# Predictions of a model fitted to DFT for materials that may not exist (not simulated directly)

Calculations on the (150) surface plane of AuSn2 (space group Cmcm, orthorhombic) with ML-PBEsol yield an E_vac − E_F of 4.32 eV.
Calculations on an amorphous SiO2–HfO2 dielectric stack incorporating a layer of P–Ti–O with cation fractions of 75% P and 25% Ti with ML-r²SCAN (remark: a learned potential made the glass; this method failed a lab check; the HfO2 is largely crystalline) yield a V_th shift of -0.424 V.
With ML-r²SCAN with HSE06 band edges, we obtain for the point defect Li_{Zn} in Zn2AlSe2N (space group Cmc21, orthorhombic) (remark: further charges may be stable) a (1-/0) thermodynamic transition level above the valence band edge of 0.63 eV.
With ML-r²SCAN, we obtain for YAsO3 (space group C2/c, monoclinic) an isotropic average of the lattice thermal conductivity tensor at 300 K without isotopic disorder (phonon Boltzmann equation, r2SCAN meta-GGA) of 4.0 W/m·K.
Calculations on the (111) surface of Zn2FeSbO6 (space group P21/c) with ML-r²SCAN yield an ionization energy of 6.43 eV.
Calculations on Pb2Bi2MnMo2O12 (space group R-3m, rhombohedral) with ML-r²SCAN+U yield a ΔE_f of -1.73 eV per atom.
Calculations on the P6/mmm YB2 (10-11)/P-6m2 NbN (10-11) interface with ML-r²SCAN+rVV10 (remark: this method failed a lab check) yield a work of separation of 3.38 J/m2.
With ML-r²SCAN, we obtain for Ga2GeO5 (space group P6/m, hexagonal) an electron band mass of 0.34 m_0.